Estimates from a network trained on simulations (not calculations).

an ML model of a dielectric-dependent hybrid+SOC gives the interface of Ag$_{0.5}$K$_{0.5}$TaO$_{3}$ with NaTaO$_{3}$, pseudomorphic on AgTaO$_{3}$(001) (remark: this method failed a lab check) a conduction band discontinuity ΔE$_{c}$ (positive if higher in the second layer) of 0.30 eV.